These calculated values have been blurred a little, so none is exact.

At the approximate r²SCAN+rVV10 with HSE06 band edges level, the barrier height for electrons going from InAs to B for boron(10-11) [R-3m] on top of indium arsenide (111)A [F-43m] is 1.8 eV.
In the approximate r²SCAN+rVV10 with HSE06 band edges description of R-3c Al2O3(0001) on Pnma Sb2Se3(100), the barrier height for electrons going from Sb2Se3 to Al2O3 is 6.28 eV.
Modelling germanium dioxide (110) [P42/mnm] on top of indium arsenide (110) [F-43m] with approximate r²SCAN+rVV10 with HSE06 band edges, one finds that the barrier height for electrons going from InAs to GeO2 is about 0.57 eV.
For a system consisting of Na2PtO2(011) [Immm] on top of AlGaN2(010) [Pmc21] [wurtzite (10-10)], the approximate r²SCAN+rVV10 with HSE06 band edges barrier height for electrons going from AlGaN2 to Na2PtO2 is -1.0 eV.
In the approximate r²SCAN+rVV10 with HSE06 band edges description of copper gallium sulfide (110) [I-42d] on top of germanium telluride (11-20) [R3m], the barrier height for electrons going from GeTe to CuGaS2 is about 0.7 eV.
Here the barrier height for electrons going from SiC to Sr2Si for distrontium silicide (100) [Pnma] on top of 4H silicon carbide (10-10) is given by approximate r²SCAN+rVV10 with HSE06 band edges as -1.0 eV.
Evaluating the barrier height for electrons going from ZnSiN2 to ZnV2O6 for zinc metavanadate (001) [C2/m] on top of zinc silicon nitride (100) [Pna21] with approximate r²SCAN+rVV10 with HSE06 band edges gives about -2.37 eV.
Evaluating the barrier height for electrons going from Al2O3 to WSe2 for tungsten diselenide (0001) [P63/mmc] on top of alumina(100) [C2/m] with approximate r²SCAN+rVV10 with HSE06 band edges gives -2.14 eV.
Modelling selenium(10-10) [P3121] on top of CaSnF6(01-12) [R-3] with approximate r²SCAN+rVV10 with HSE06 band edges, one finds that the barrier height for electrons going from CaSnF6 to Se is about -1.1 eV.
The predicted barrier height for electrons going from BiVO4 to AlN for P63mc AlN(11-20) on Pbcn BiVO4(010), using approximate r²SCAN+rVV10 with HSE06 band edges, is about 2.28 eV.
Approximate r²SCAN+rVV10 with HSE06 band edges puts the barrier height for electrons going from BaSrTi2O6 to RbF for rubidium fluoride (100) [Fm-3m] on top of BST50(110) [I4mm] [perovskite (100)] at 1.97 eV.
For the barrier height for electrons going from HoAuSn to CuGaS2 of copper gallium sulfide (101) [I-42d] on top of HoAuSn(110) [F-43m] (remark: 4f levels left out), approximate r²SCAN+rVV10 with HSE06 band edges yields about 0.92 eV.
According to approximate r²SCAN+rVV10 with HSE06 band edges, the barrier height for electrons going from InGaN2 to BiTaO4 for bismuth tantalate (010) [Pnna] on top of InGaN2(010) [Pmc21] [wurtzite (10-10)] equals 1.59 eV.
